Compound & Space group & System & Method & Remark & Result \\
\hline
non-crystalline Ge$_{0.57}$Te$_{0.33}$Se$_{0.1}$ & - & - & ML-r2SCAN+rVV10 & a learned potential made the glass & formation energy 0.07 eV/atom \\
tetragonal Zr$_2$Ir$_2$GaAs & I-42d & vacant Ir site & ML-r2SCAN with HSE06 band edges & further charges may be stable & transition level above valence band (+1/0) 1.05 eV \\
orthorhombic Sr$_3$In$_2$Al$_2$ & Immm & - & ML-r²SCAN & - & formation energy -0.41 eV per atom \\
YGa contact on GaAs (001) & - & - & ML-r2SCAN with HSE06 band edges & this method failed a lab check & electron barrier 0.36 eV \\